Estimates, from a fitted model

# ML-estimated modulus of rigidity [GPa]
GdPt5: 83
Mg2Si0.79Sn0.2Sb0.0095P0.0005 (space group Fm-3m): 44.3
Mo5SiHf2 (space group I4/mcm): 105
Mn0.7Pd0.3: 57
Gd2SnTeSe4: 26.2
LiAl3C3: 85
CsLaHgS3 (space group Cmcm): 15.1
La2Ti2O5S2: 58
La2IrS: 28.6
Ba7Sn39: 14.9
MgPtGe: 33.3
Mg0.96Li0.04 (space group P63/mmc): 18.2
SrMn2O3: 58
ZrW0.93Mo0.07Ag: 69
Gd3C2: 34.0
Zr3SiTe4: 38.2
Ba0.92Sr0.08 (space group P21/m): 5.6
Re3As4 (space group C2/m): 96
Rb0.95Cs0.05Cl: 7.5
Ni3I: 28.8
Cr2O: 90
K5Zr4F21: 17.7
Ti5Bi3: 35.8
Rb0.95K0.05F (space group Fm-3m): 12.8